- monoclinic RbPuO<sub>4</sub> in P2<sub>1</sub>/c, no. 14: ML-DFT (r2SCAN) formation energy with spin-orbit coupling -2.48 eV/atom
- VMo2Se4 in Immm: ML-DFT (r2SCAN) interband ε2 (0.75 eV) 8.4
- K2HgTiTe4 in I-42m: ML-hybrid DFT (HSE06) estimated band gap with spin-orbit coupling 1.35 eV
- orthorhombic PbYF<sub>7</sub> in Pnnm, no. 58: ML-DFT (r2SCAN) cohesive energy 4.60 eV/atom